# Values estimated by a neural network for known or invented materials (not calculations)

Compound; Space group; Method; Remark; Result
Os2PdZn3; P4/mmm; ML-r²SCAN; -; plasma energy 5.16 eV
a-Hf₁₅.₆Nb₈.₆Ge₇.₇O₆₈.₁; -; ML-r2SCAN+rVV10; a learned potential made the glass; dens. 6.58 g/cm³